- film of rhombohedral Ga$_2$O$_3$(01-12) on GaSb(110): ML-r2SCAN+rVV10 with HSE06 band edges valence band step from GaSb to Ga$_2$O$_3$ -3.7 eV
- film of SrWO$_4$(001) on PbS(110): ML-r2SCAN+rVV10 with HSE06 band edges valence band step from PbS to SrWO$_4$ -3.7 eV
- Pnma Ca2Ge(100) on I-4 Cu2ZnSnS4(001), fit 2: ML-r2SCAN+rVV10 with HSE06 band edges valence band step from Cu$_2$ZnSnS$_4$ to Ca$_2$Ge 0.8 eV
- film of CaWO$_4$(101) on K$_2$MgH$_4$(001): ML-r2SCAN+rVV10 with HSE06 band edges valence band step from K$_2$MgH$_4$ to CaWO$_4$ -2.1 eV
- film of CaMoO$_4$(001) on Ge(110), coincidence cell 2: ML-r2SCAN+rVV10 with HSE06 band edges valence band step from Ge to CaMoO$_4$ -4.4 eV
- film of CuInO$_2$(01-12) on MnF$_2$(100): ML-r2SCAN+rVV10 with HSE06 band edges valence band step from MnF$_2$ to CuInO$_2$ 1.2 eV
- film of Ba$_3$GeO(010) on Sr$_2$NI(11-20): ML-r2SCAN+rVV10 with HSE06 band edges valence band step from Sr$_2$NI to Ba$_3$GeO 1.7 eV
- film of GaP(110) on Ca$_2$Ge(001): ML-r2SCAN+rVV10 with HSE06 band edges valence band step from Ca$_2$Ge to GaP -1.0 eV
- film of PbSe(100) on monoclinic Ga$_2$O$_3$(100): ML-r2SCAN+rVV10 with HSE06 band edges valence band step from Ga$_2$O$_3$ to PbSe 3.3 eV
- Pca21 Bi2MoO6(100) on Fd-3m CoCr2O4(110): ML-r2SCAN+rVV10 with HSE06 band edges valence band step from CoCr$_2$O$_4$ to Bi$_2$MoO$_6$ -1.2 eV
- Pnma Cd2GeAs4(001) on P21/m ZrSe3(001): ML-r2SCAN+rVV10 with HSE06 band edges valence band step from ZrSe$_3$ to Cd$_2$GeAs$_4$ 0.5 eV
- film of InGaP$_2$(112) [zincblende (110)] on BaTe(100): ML-r2SCAN+rVV10 with HSE06 band edges valence band step from BaTe to InGaP$_2$ 0.1 eV
- film of RuAs$_2$(001) on InSiTe$_3$(0001): ML-r2SCAN+rVV10 with HSE06 band edges valence band step from InSiTe$_3$ to RuAs$_2$ 0.2 eV
- film of KNdS$_2$(10-14) on AlGaN$_2$(100) [wurtzite (11-20)]: ML-r2SCAN+rVV10 with HSE06 band edges (remark: 4f levels left out) valence band step from AlGaN$_2$ to KNdS$_2$ 0.1 eV
- Ia-3 In2O3(100) on R-3 BiI3(01-12): ML-r2SCAN+rVV10 with HSE06 band edges valence band step from BiI$_3$ to In$_2$O$_3$ -1.6 eV
- film of Rb$_2$Se$_3$(010) on GePSe(001) [Pnna]: ML-r2SCAN+rVV10 with HSE06 band edges valence band step from GePSe to Rb$_2$Se$_3$ 1.2 eV
- C2221 BaNb2O6(010) on Pbca PdS2(001): ML-r2SCAN+rVV10 with HSE06 band edges valence band step from PdS$_2$ to BaNb$_2$O$_6$ -2.4 eV
- film of SiS$_2$(110) on WS$_2$(0001), coincidence cell 2: ML-r2SCAN+rVV10 with HSE06 band edges valence band step from WS$_2$ to SiS$_2$ -1.5 eV
- film of ScNbO$_4$(110) on Si(111): ML-r2SCAN+rVV10 with HSE06 band edges valence band step from Si to ScNbO$_4$ -4.0 eV
- Pnma Sb2S3(101) on C2/m Ga2O3(100): ML-r2SCAN+rVV10 with HSE06 band edges valence band step from Ga$_2$O$_3$ to Sb$_2$S$_3$ 1.9 eV
- film of AgAlSe$_2$(110) on ZnSe(111)A: ML-r2SCAN+rVV10 with HSE06 band edges valence band step from ZnSe to AgAlSe$_2$ 0.0 eV
- film of SiS$_2$(010) on Cu$_2$CdGeTe$_4$(001): ML-r2SCAN+rVV10 with HSE06 band edges valence band step from Cu$_2$CdGeTe$_4$ to SiS$_2$ -2.6 eV
- film of CaTiO$_3$(100) on trigonal SiO$_2$(10-11), coincidence cell 2: ML-r2SCAN+rVV10 with HSE06 band edges valence band step from SiO$_2$ to CaTiO$_3$ 1.2 eV
- film of hexagonal ZnS(10-10) [4H polytype] on Si(111): ML-r2SCAN+rVV10 with HSE06 band edges valence band step from Si to ZnS -1.7 eV
- Pmc21 AlInN2(010) [wurtzite (10-10)] on I-42d MgGeP2(100): ML-r2SCAN+rVV10 with HSE06 band edges valence band step from MgGeP$_2$ to AlInN$_2$ -1.2 eV
- film of RbBr(100) on SrTiO$_3$(100): ML-r2SCAN+rVV10 with HSE06 band edges valence band step from SrTiO$_3$ to RbBr 0.3 eV
- film of Ca$_2$PI(0001) on Ca$_3$VN$_3$(100): ML-r2SCAN+rVV10 with HSE06 band edges valence band step from Ca$_3$VN$_3$ to Ca$_2$PI -1.5 eV
- Fm-3m BaF2(110) on Fm-3m PbS(110): ML-r2SCAN+rVV10 with HSE06 band edges valence band step from PbS to BaF$_2$ -5.0 eV
- film of ZrSe$_3$(001) on BaS(100): ML-r2SCAN+rVV10 with HSE06 band edges valence band step from BaS to ZrSe$_3$ -0.2 eV
- film of SrCaSi(001) on Si(100), coincidence cell 2: ML-r2SCAN+rVV10 with HSE06 band edges valence band step from Si to SrCaSi 0.3 eV
- film of tetragonal GeO$_2$(110) on CaSO$_4$(100): ML-r2SCAN+rVV10 with HSE06 band edges valence band step from CaSO$_4$ to GeO$_2$ 0.3 eV
- Pnma LaFeO3(100) on F-43m GaSb(110): ML-r2SCAN+rVV10 with HSE06 band edges valence band step from GaSb to LaFeO$_3$ -2.8 eV